Machine-learning estimates, not calculations

P6/mmm MgB2(0001) on P4/nmm AcOBr(001) / estimated r2SCAN+rVV10 (remark: this method failed a lab check: work of separation) / interfacial work of separation: 0.31 J/m²
Fd-3m LaNi2(100) on P63/mmc Tl(10-10) / estimated r2SCAN+rVV10 / interfacial work of separation: 1.75 J/m²
P4/mmm NbRu(110) on Pm-3m TbMg(100) / estimated r2SCAN+rVV10 / interfacial work of separation: 3.26 J/m²
tetragonal MnPd(110)/orthorhombic Ir2Si(010) junction / estimated r2SCAN+rVV10 / interfacial work of separation: 3.67 J/m²
tetragonal Ta2Ni(211)/cubic TbMg(100) junction / estimated r2SCAN+rVV10 / interfacial work of separation: 3.38 J/m²
tetragonal MnF2(110)/SiO2(100) [P41212] junction / estimated r2SCAN+rVV10 / interfacial work of separation: 1.87 J/m²
orthorhombic YGe3(010)/hexagonal Zr2InN(0001) junction / estimated r2SCAN+rVV10 / interfacial work of separation: 4.36 J/m²
cubic BaMoO3(111)/cubic SiGe(110) junction / estimated r2SCAN+rVV10 (remark: this method failed a lab check: work of separation) / interfacial work of separation: 2.76 J/m²
cubic SrMg(111)/cubic ThGe(100) junction / estimated r2SCAN+rVV10 / interfacial work of separation: 1.4 J/m²
AgMg(110) on SrHfO3(001) (orthorhombic perovskite structure) / estimated r2SCAN+rVV10 (remark: this method failed a lab check: a work of adhesion's change between two substrates) / interfacial work of separation: 1.29 J/m²
cubic Fe3Al(111)/rhombohedral NiS(02-21) junction / estimated r2SCAN+rVV10 / interfacial work of separation: 3.22 J/m²
orthorhombic NiSi(011)/cubic Mo3Ga(100) junction / estimated r2SCAN+rVV10 / interfacial work of separation: 4.21 J/m²